Compound & Space group & Method & Energy of formation [eV per atom] \\
\hline
Ca$_{5}$N$_{6}$Si$_{2}$ & C2/m & ML-HSE & -1.2 \\